Surrogate-model predictions

| compound | method | remark | work of separation (WoS) [J m⁻²] |
|---|---|---|---|
| I-42d ZnGeAs2(110) on Cc Cu2GeSe3(010) | surrogate r2SCAN+rVV10 | - | 1.44 |
| Pm-3m ScPt(111) on Pa-3 RuS2(100) | surrogate r2SCAN+rVV10 | this method failed a lab check: work of separation | 2.51 |
| film of AlN(11-20) (P63mc) on Nb2O5(001) (C2/c) | surrogate r2SCAN+rVV10 | - | 1.28 |
| film of MnIr(112) (P4/mmm) on KYS2(0001) (R-3m) | surrogate r2SCAN+rVV10 | this method failed a lab check: work of separation | 0.51 |
| film of MoS2(0001) (R3m) on BiInO3(100) (Pna21) | surrogate r2SCAN+rVV10 | - | 0.37 |
| film of AgGaS2(101) (I-42d) on Sb2AsS2(20-1) (C2/m) | surrogate r2SCAN+rVV10 | - | 0.44 |
| film of Re(0001) (P63/mmc) on TiAl3(001) (I4/mmm) | surrogate r2SCAN+rVV10 | - | 4.61 |
| Fm-3m Cs2TeBr6(100) on R-3m NaTlO2(10-14) | surrogate r2SCAN+rVV10 | - | 0.2 |
| film of TaB2(10-12) (P6/mmm) on Y2BiO2(001) (I4/mmm) | surrogate r2SCAN+rVV10 | - | 2.72 |
| Im-3m Nb(100) on Fm-3m NaF(100) | surrogate r2SCAN+rVV10 | this method failed a lab check: work of separation | 1.05 |
| I4/mmm Na4OI2(001) on R-3 BaSnF6(10-10) | surrogate r2SCAN+rVV10 | - | 0.22 |
| film of MnPS3(001) (C2/m) on PbF4(001) (I4/mmm) | surrogate r2SCAN+rVV10 | - | 0.37 |